Estimates, from a fitted model

For each compound: ML-estimated volume per atom [Å^3]; ML-estimated room-temperature thermal conductivity [W/(m K)]; ML-estimated modulus of compression [GPa]
K3Sb2: 39.7 0.85 16
S1 Se5 Sr6: 29.8 4.80 48
Ge1 I3: 41.5 0.89 9
Ba2ScNiPO3: 17.73 5.7 80
PdSnTe: 22.9 7.2 80
ErTeF: 22.6 2.72 55
Gd4Se3O10F6: 14.27 2.00 76
K1 Lu3 O12 V3: 14.15 2.95 100
Ba1 Rh1 Sn4: 26.1 8.3 54
I1 La2 Mn2: 27.5 1.69 42
Ge3 K2 Sb3: 31.0 2.10 27
B2 Co3 Pr1: 11.57 28.9 190
NiTe2Cd2AuS3: 22.9 0.92 48
RbGdAs4O12: 14.97 2.73 55
B3 Er1 Ti1: 11.06 38.7 190
Cl4 H8 O2 Si4 Te1: 18.49 1.69 9
O4 Sr1: 14.53 1.49 47
Ca1 O10 P2 Ti2: 11.91 2.70 100
CaGa2P2: 21.1 6.9 71
Bi4 Se11 Ta2: 26.2 0.88 35
KSrAg3C6As6 (P312): 23.9 1.90 25
TbHg2: 23.4 18.5 72
NdSeC5MoH3O8: 13.12 2.13 34
Ba1 O6 Se1 Zr1 (P312, trigonal): 15.19 3.30 90
As2 C3 F14 O1 Tl6 (Cmc21, orthorhombic): 17.72 0.469 18
Ga1 N2 Na3: 14.41 4.81 59
I1 Nd1 S1: 32.3 1.06 33
IrK4O4: 18.89 1.69 36
C6H4O2SeCl2: 13.30 1.61 12
ScV2H5O9: 11.02 2.10 41
Ti6In2Sb3H8ClO6: 13.90 1.99 50
Rh1 Se1 Si1: 16.69 10.6 140